{"compound": "HfOs on Ge(110)", "method": "ML-r2SCAN with HSE06 band edges", "remark": "this method failed a lab check", "electron barrier height [eV]": 0.43}
{"compound": "monoclinic yttrium tantalate (YTaO4)", "space_group": "P2/c, monoclinic", "method": "ML-DD-r2SCANH with spin-orbit coupling", "estimated band gap [eV]": 6.60}